Surrogate-model predictions for possibly hypothetical materials (not calculations):

ML-r²SCAN+rVV10 run on Np3LiRb2Se8 (P1, #1) finished: ΔE_f = -1.52 eV atom⁻¹
ML-DFT-r2SCAN run on CuPtPd3 (P2_1/m, #11) finished: ΔE_f = -0.05 eV atom⁻¹
ML-PBEsol+U run on NaLu3S2O14H6 (C2, #5) finished: static dielectric constant ε_0 = 9.8
ML-r²SCAN with hybrid band edges run on 4H-SiC with a Zr0.6Ge0.4O2 overlayer (remark: a learned potential made the glass; this method failed a lab check) finished: conduction-band offset ΔE_c (barrier for electrons) = 0.62 eV
ML-DFT-r2SCAN run on Cs2LaPuS4 (P2), (100) surface finished: meta-GGA (r2SCAN) adsorption energy for *N = 1.39 eV
ML-DFT-r2SCAN run on Sc3GeN (Pm-3m, #221), (210) facet finished: surface energy = 1.51 J/m²
ML-DFT-HSE06 run on Ca3Si2P4 (P2_1/c, #14), (10-1) facet, from the bulk band edges finished: ionization potential (IP) = 4.54 eV
ML-DFT-r2SCAN run on Ca2Cu3AuSb4 (P-4m2) finished: predicted E_gap = 0.00 eV
ML-r²SCAN+rVV10 with HSE06 band edges run on Ni (111) coating on Nb2O5 (100) finished: n-type barrier height = 0.52 eV
ML-DFT-r2SCAN run on ZnCd2Te2Se (Imm2, #44) finished: bulk elastic modulus = 46.9 GPa
ML-DFT-r2SCAN run on Fe2Ni3 (R-3m) finished: bulk resistivity at room temperature = 3.83 μΩ cm
ML-DFT-r2SCAN run on CaSiB2O6 (R-3, #148), (10-11) facet, from the bulk band edges finished: ionization potential (IP) = 8.10 eV